Estimated by a model fitted to DFT

Im-3m Na(111) on P63/mmc Mg(10-11) by surrogate r2SCAN+rVV10 => ideal work of separation 0.73 J m⁻²
P63/mmc Ti2GaN(0001) on Fm-3m Ag(110) by surrogate r2SCAN+rVV10 => ideal work of separation 3.09 J m⁻²
P42/mnm CrO2(100) on Fm-3m SrCl2(111) by surrogate r2SCAN+rVV10 (remark: this method failed a lab check: work of separation) => ideal work of separation 0.66 J m⁻²
SrHfO<sub>3</sub> (001) with a Ba<sub>2</sub>BiSbO<sub>6</sub> (11-20) overlayer by surrogate r2SCAN+rVV10 => ideal work of separation 2.61 J m⁻²